Estimated by a model fitted to DFT

I4/mmm TiGa3(001) on Pnma GeSe(100) by surrogate r2SCAN+rVV10 (remark: this method failed a lab check: work of separation) => interface separation energy 1.23 J m⁻²
hexagonal Zr(10-10)/trigonal Ag2F(10-10) interface by surrogate r2SCAN+rVV10 => interface separation energy 3.97 J m⁻²